Estimates, from a fitted model

For each compound: ML-estimated static dielectric constant; ML-estimated total thermal conductivity [W/(m K)]
Sc2Ta2Ti2PtO13: 37.8 2.95
Cr1.88Ga0.12Fe0.92Se4: 18.5 2.38
MgBrCl (magnesium chloride bromide) (Pnma): 6.4 2.23
Ba3MgNb2S9: 33.7 0.67
AgMgN: 17.4 4.41
La1.7Y0.3O3: 18.7 3.09
Ti0.35CdSn0.65O3: 31.5 2.61
NiGeNb2O8: 19.3 2.36
Ce2TeN2: 27.6 4.22
MnTeO3 (manganese(II) tellurite): 13.3 1.68
Ga0.5Xe0.5: 12.4 5.6
Sr2LiZr2Ta7O24: 40.3 1.81
La2Ti2GeO9: 31.8 1.70
Ba0.79Sr0.21TiO3: 451 3.21
BaCu4W2O11: 14.8 1.93
NaScSeO: 14.8 3.48
Nd4MgTe3S4: 18.1 1.05
Sr5Ta2V2O15: 19.3 1.59
O6PdSe0.1Te0.9Zn: 12.9 5.0
NiBi2O4: 19.8 2.00
Nd2ZnO4: 20.9 2.83
LaCd3Ta3S12: 28.2 0.85
Ba2Mo3S8: 13.9 2.35
CaK7Nd2Ga15O30: 9.5 2.56
Zn3Si4Pb4I4O13: 11.8 1.26
Ba3Ti4Fe2O14: 27.0 2.01
TlAsO3: 14.1 1.83
MgZrSb2O8: 14.6 11.9
R3 Sr3Ho4O9: 18.3 2.15
LiAs6O13: 10.1 2.31
Ca4Al2H22CS20: 7.3 1.12
GeB2O5: 5.4 9.3